Machine-learning estimates, not calculations

Task: estimate the surrogate HSE06 hybrid DFT result for B on Al's site next to Si on Al's site in alpha-Al2O3 (R-3c).
Answer: pair binding energy ((B_Al–Si_Al)′′′ formed from B_Al′′ + Si_Al′, positive = bound) 1.27 eV

Q: What does estimated HSE06 hybrid DFT give for a pair made of Hf-site Na and Hf-site Sc (Na_Hf–Sc_Hf) in ordered Hf₀.₅Zr₀.₅O₂ (Pc) (ordered alloy structure)?
A: The pair binding energy (neutral pair from neutral constituents, positive = bound) is 0.85 eV.

Q: What does estimated HSE06 hybrid DFT give for a pair made of Hf-site P and Hf-site Si (P_Hf–Si_Hf) in monoclinic hafnium(IV) oxide (P2₁/c)?
A: The pair binding energy ((P_Hf–Si_Hf)′ formed from P_Hf′ + Si_Hf×, positive = bound) is 0.79 eV.

Q: What does ML-predicted HSE06 hybrid DFT give for a pair made of Al-site Mo and Co in an interstitial position (Mo_Al–Coᵢ) in wurtzite aluminium nitride?
A: The pair binding energy ((Mo_Al–Coᵢ)•••• formed from Mo_Al•• + Coᵢ••, positive = bound) is -1.61 eV.

Task: estimate the estimated HSE06 hybrid DFT result for As on Si's site next to S on C's site in 4H-SiC (P63mc).
Answer: pair binding energy ((As_Si–S_C)••• formed from As_Si• + S_C••, positive = bound) -1.49 eV

Q: What does estimated HSE06 hybrid DFT give for a pair made of N-site As and F in an interstitial position (As_N–Fᵢ) in wurtzite gallium mononitride (P6₃mc)?
A: The pair binding energy (neutral pair from neutral constituents, positive = bound) is 0.71 eV.

Q: What does estimated HSE06 hybrid DFT give for a pair made of Ga-site Sr and a missing In atom (Sr_Ga–v_In) in CuAu-type In₀.₅Ga₀.₅As (ordered alloy structure)?
A: The pair binding energy (Fermi level at the valence band maximum, positive = bound) is 1.28 eV.

Q: What does ML-HSE06 hybrid DFT give for a pair made of Cr in an interstitial position and a native O interstitial (Crᵢ–Oᵢ) in monoclinic zirconium(IV) oxide (P2₁/c)?
A: The pair binding energy ((Crᵢ–Oᵢ)′′ formed from Crᵢ× + Oᵢ′′, positive = bound) is 0.3 eV.

Task: estimate the surrogate HSE06 hybrid DFT result for a pair made of Ga-site W and Cr in an interstitial position (W_Ga–Crᵢ) in zinc-blende gallium monoarsenide.
Answer: pair binding energy ((W_Ga–Crᵢ)′ formed from W_Ga′ + Crᵢ×, positive = bound) 0.86 eV

Q: What does ML-estimated HSE06 hybrid DFT give for a pair made of Mn in an interstitial position and O in an interstitial position (Mnᵢ–Oᵢ) in elemental silicon-I?
A: The pair binding energy (neutral pair from neutral constituents, positive = bound) is 0.65 eV.

Q: What does ML-estimated HSE06 hybrid DFT give for Hf on Y's site next to Ta on Y's site in cubic Y2O3 (Ia-3)?
A: The pair binding energy ((Hf_Y–Ta_Y)• formed from Hf_Y• + Ta_Y×, positive = bound) is 0.17 eV.

Q: What does surrogate HSE06 hybrid DFT give for a pair made of In-site Be and Ga-site Mg (Be_In–Mg_Ga) in InGaZnO₄ (indium gallium zinc oxide) (P2/m) (ordered alloy structure)?
A: The pair binding energy ((Be_In–Mg_Ga)• formed from Be_In• + Mg_Ga×, positive = bound) is 0.66 eV.

Q: What does ML-estimated HSE06 hybrid DFT give for a pair made of O-site Br and Ga-site Nb (Br_O–Nb_Ga) in β-gallium sesquioxide (C2/m)?
A: The pair binding energy ((Br_O–Nb_Ga)••• formed from Br_O• + Nb_Ga••, positive = bound) is -0.96 eV.

Q: What does ML-predicted HSE06 hybrid DFT give for a pair made of B-site Ta and H in an interstitial position (Ta_B–Hᵢ) in cubic boron monoarsenide?
A: The pair binding energy ((Ta_B–Hᵢ)′ formed from Ta_B× + Hᵢ′, positive = bound) is 0.74 eV.

Task: estimate the ML-predicted HSE06 hybrid DFT result for a pair made of Si-site Be and Si-site Sb (Be_Si–Sb_Si) in alpha-quartz silicon(IV) oxide (P3₂21).
Answer: pair binding energy (Fermi level at the valence band maximum, positive = bound) 0.4 eV